Values estimated by a neural network for real and hypothetical materials.

BaCu2SnTeS3 (P1) by ML-r²SCAN+rVV10 and r²SCAN -> highest transverse thin-film piezoelectric coefficient e_31,f 0.51 C m⁻²
Ru6MoSc5 (No. 8) by ML-r2SCAN -> wavelength at the reflectance minimum 426 nm
Ga13InCa11 (No. 148) by ML-r2SCAN -> C13 23 GPa
La3Li2BS4O7 (No. 2) by ML-r2SCAN -> C33 119 GPa
IrAu3 (Pm-3m) by ML-r2SCAN -> bare Drude plasma energy 5.56 eV
TaLi3O4 (No. 139) by ML-r²SCAN shifted to the HSE06 gap + SOC -> RI (long-wavelength limit) 1.99
CsNa2LiH4 (Cmcm) by ML-r²SCAN + SOC -> k-linear spin-splitting coefficient of the valence band 0.0000 eV Å
Rh3Co5 (No. 65) by ML-r2SCAN -> spin polarisation at the Fermi level -64 %
MgLi3Na3Br6Cl2 (No. 2) by ML-r²SCAN+U+rVV10 shifted to the HSE06 gap -> direct-transition absorption onset at α = 10 × 10⁴ cm⁻¹ 6.56 eV
Ag3Rb3SbAs (No. 166) by ML-r2SCAN -> predicted lowest direct bandgap 1.51 eV
NiRhFe (No. 107) by ML-r2SCAN -> real part ε_1 of the complex permittivity for 633 nm light -7.8
Th2Cu2Ce5O16 (No. 70) by ML-r²SCAN+U+rVV10 -> mean atomic volume 13.4 Å3/atom
Cs3InP2 (P21/c) by ML-r²SCAN+rVV10 -> electron density-of-states effective mass 0.27 m_0
Al4Ta2Ca (No. 139) by ML-r2SCAN -> absorption cross section per unit volume of a small sphere in water from 400 to 700 nm 15.3 μm²/μm³
CrCo2W3F18 (Pnma) by ML-r2SCAN -> energy by which FM order is favored over the best competing order -11 meV per magnetic atom
RbKO (No. 162) by ML-r²SCAN+rVV10 -> Poisson's ratio σ 0.335
Rh4Ir4CoAlSc2 (No. 160) by ML-r2SCAN -> bulk modulus under hydrostatic loading 230 GPa
TiHfAs2 (No. 186) by ML-r2SCAN -> Poisson's ratio σ 0.250
MgFeIrGe (F-43m) by ML-r2SCAN -> cohesive energy per atom with spin-orbit coupling (SOC) 4.24 eV atom⁻¹
MgBiS2 (Pnma), (001) surface, from the bulk band edges by ML-HSE06 -> electron affinity χ 4.05 eV
GaIrPdSr (No. 139) by ML-r2SCAN -> imaginary part of the dielectric function at 633 nm 16.2
In0.5Ga0.5As0.9375Sb0.0625/In0.3125Al0.6875As0.875P0.125 interface grown on In0.4375Ga0.5625As(110) by ML-HSE06 + SOC -> predicted energy gap of In0.5Ga0.5As0.9375Sb0.0625 0.60 eV
TeRhAs2 (Pnma) by ML-r2SCAN -> intensity reflection coefficient at 550 nm 50.5 %
ZrCuCd2 (I4/mmm) by ML-r2SCAN -> imaginary dielectric function ε_2 (interband only) at 1.25 eV 23.3
LiMg10Sc2Si3Au2 (R32) by ML-r2SCAN -> imaginary dielectric function ε_2 (interband only) at 5 eV 5.44
RbCrBr4 (Pmna) by ML-r²SCAN+U -> largest sphere-integrated spin magnetisation 2.91 Bohr magnetons
PtSeS (No. 12), at T = 300 K by ML-r²SCAN+rVV10 -> coherence contribution to lattice thermal conductivity in percent 0.0
VHCl6 (No. 2) by ML-HSE06 -> predicted lowest direct bandgap 2.02 eV
C16H12N8S2 (No. 2) by ML-r²SCAN+rVV10 shifted to the HSE06 gap -> α_dir(589 nm) 0.0 per μm
Cr3SrBa2Se12 (No. 14) by ML-r²SCAN+U -> mean atomic volume 26.7 Å3/atom
Dy2Be2GeO7 (P-421m) by ML-r2SCAN (remark: 4f moments left out) -> magnetic moment per atom 0.000 μ_B/atom
PmAl2O4 (Imma) by ML-r²SCAN+U shifted to the HSE06 gap -> 589 nm refractive index 2.33